Estimates, from a fitted model

ThMo2; ML-estimated enthalpy of formation; -0.13 eV atom⁻¹